Within ML-DFT (r2SCAN), a neutral oxygen vacancy (V_O) in PtS2O7 (P21/c) (μ_O at the O-rich limit) is found to have a formation energy of 2.1 eV.